Pd<sub>15</sub>ZnMo<sub>4</sub> (space group P4/mmm) by ML-r2SCAN => formation energy per atom -0.1 eV per atom
AlSb(MgO<sub>3</sub>)<sub>2</sub> (space group C2), (001)-oriented surface by ML-r2SCAN+rVV10 => surface energy per unit area 1.6 J m⁻²